Estimated by a model fitted to DFT

crystal  case  functional  binding energy (positive if they attract) (Ca_Hf(-2) + Na_Hf(-1) → Ca_Hf–Na_Hf(-3)) [eV]
baddeleyite-type hafnia  Ca_Hf–Na_Hf pair  surrogate HSE  0.48